According to ML-r2SCAN with HSE06 band edges, an Al$_{\mathrm{Ta}}$ center in AlTaO$_{4}$ (aluminum tantalate) [I$\bar{4}$m2] (in the growth limit that most favours this defect) (remark: further charges may be stable) has a formation energy for E$_{F}$ in the middle of the band gap of 1.82 eV.
According to ML-r2SCAN with HSE06 band edges, Sb on Se's site in RhSbSe3 [Pnma] (in the growth that favours it most) (remark: further charges may be stable) has a formation energy for E$_{F}$ in the middle of the band gap of 0.90 eV.